Compound & Space group & Case & Functional & Remark & Result \\
\hline
PbY2ZrS6 & P21 & - & ML-r²SCAN & - & electronic dielectric permittivity ε$_{el}$ (r2SCAN meta-GGA) 8.0 \\
As$_3$S$_2$(10$\bar{1}$4) surface & R32 & - & ML-RPBE & - & ΔE_CO* (RPBE) -0.1 eV \\
Co–Mo–Te glass (84 at.% Co, 5 at.% Mo and 11 at.% Te) & - & - & ML-r²SCAN & a learned potential made the glass & E$_{form}$ 0.2 eV atom⁻¹ \\
LaAlO$_3$/PbTiO$_3$ heterostructure on LaAl$_{0.75}$Y$_{0.25}$O$_3$(001) & - & - & an ML model of a dielectric-dependent hybrid + spin-orbit coupling & this method failed a lab check & valence-band offset (first layer minus the second layer) -1.3 eV \\
RbCuGaSb$_2$O$_8$ & P4$_2$/m & - & ML-r²SCAN & without LO-TO splitting & maximum zone-center phonon frequency (no LO-TO splitting) 771 cm-1 \\
Ti$_{15}$H$_{12}$ClN$_3$O$_4$ & R3 & - & ML-r2SCAN+rVV10 & - & formation energy from the elements -1.3 eV atom⁻¹ \\
In5Zr4Pd & P1 & - & ML-r²SCAN & - & estimated electronic band gap 0.0 eV \\
Mn2FeAlC & P4/mmm & (101) surface & ML-r²SCAN & - & E$_{surf}$ 2.0 J m⁻² \\